ML estimates for known or invented materials

When a Ti(0001)/YVO₄(110) (zircon type) stack is calculated with ML-r2SCAN+rVV10 (remark: this method failed a lab check), the work of separation is 2.91 J/m².